Surrogate-model predictions

* zinc-blende GaAs, K$_{i}$-O$_{As}$: ML-estimated HSE06 hybrid DFT (remark: shallow levels aren't counted) transition level above valence band (+2/0) 0.5 eV